Estimated by a model fitted to DFT

Calculations on diffusion of interstitial cobalt in zinc-blende ZnS in F-43m (q = +2) with estimated r²SCAN yield a migration barrier of 0.53 eV.